Surrogate-model predictions

compound, symmetry, system, method, migration barrier [eV]
zircon-type hafnium silicate, -, "interstitial Mn diffusion, q=+2", ML-estimated r2SCAN, 0.36
gallium antimonide (GaSb), -, "interstitial W diffusion, q=+2", surrogate r2SCAN, 1.02
4H-silicon carbide, -, "interstitial Ni diffusion, q=+2", estimated HSE06, 2.37
garnet YAG, -, "interstitial Ru diffusion, q=+3", ML-r2SCAN, 1.35
bixbyite yttrium oxide, -, "Y-vacancy-assisted migration of Y-site B, q=-3", estimated r2SCAN, 2.17
α-quartz silica, -, "interstitial Fe diffusion, q=+3", ML-r2SCAN, 0.23
rhombohedral lithium tantalate, -, "interstitial Si diffusion, q=0", ML-r2SCAN, 0.93
zinc telluride (ZnTe), -, "Zn-vacancy-assisted migration of Zn-site W, q=+2", ML-predicted HSE06, 1.95
Si, Fd-3m, "W migration by the interstitial mechanism, diamond-cubic, charge +1", ML-predicted r2SCAN, 1.54
HfO2, P21/c, "I migration by the interstitial mechanism, monoclinic, charge +3", ML-estimated r2SCAN, 2.21
β-gallium oxide, -, "interstitial Al diffusion, q=+1", ML-predicted r2SCAN, 1.29
diamond-cubic carbon, -, "C-vacancy-assisted migration of C-site Re, q=-1", estimated r2SCAN, 7.7
orthorhombic nickel monosilicide, -, Si-vacancy-assisted migration of Si-site Co, surrogate r2SCAN, 1.74
bixbyite scandium oxide, -, "interstitial Mn diffusion, q=+1", surrogate r2SCAN, 0.98
zinc blende boron nitride, -, "interstitial Pd diffusion, q=0", ML-estimated HSE06, 1.01
Al2O3, C2/m, "Mn migration by the vacancy mechanism, θ-phase, on Al's site, paired with a vacancy of Al, charge +1", ML-HSE06, 3.05